# ML estimates for materials that may not exist

1. amorphous SiSrOx (Si:Sr = 92:8): ML-r2SCAN (remark: a learned potential made the glass) E_form -2.95 eV/atom
2. NaLi5LaHCl8 in C2/m, #12: ML-r2SCAN estimated band-gap energy 4.56 eV
3. GeS2 in P21/c, #14, Al incorporated on the Ge sublattice: ML-HSE06 (remark: further charges may be stable) trap level Et − Ev (0/−) 0.71 eV
4. RbCu2VTe4 in Ama2, #40, Cr incorporated on the Cu sublattice: an ML model of the study of a defect (r2SCAN+rVV10, against HSE06's band edges, with one trapped carrier's self-interaction removed) (remark: further charges may be stable) formation energy of the defect with the Fermi level at mid-gap, under growth conditions that favour it 0.99 eV
5. K3PdIn3O8 in R-3m, #166: ML-HSE06 estimated band-gap energy 3.25 eV
6. NaMgCd5P2H2Cl9 in P3m1, #156: ML-r2SCAN+rVV10 mh 3.3 m_0
7. CaYGaGeO6 in Pc, #7: ML-r2SCAN+rVV10 heat of formation -2.83 eV/atom
8. V in R-3m, #166, dilute Ca impurity: ML-r2SCAN+rVV10 ΔH_sol (elemental solute reference) 3.17 eV
9. ML PbI2 contacted by In(001): ML-r2SCAN+rVV10 unrelaxed work of separation W_sep 0.24 J/m^2
10. SrCu3Ge2 in P63/mmc, #194: ML-r2SCAN intrinsic resistivity at 300 K 17.0 uOhm cm
11. largely disordered Zn3Pt electrode on a-HfO2: ML-r2SCAN (remark: a learned potential made the glass; this method failed a lab check) Φm,eff 4.01 eV
12. SbTlS2 in P21/m, #11: ML-HSE06 estimated band-gap energy 1.40 eV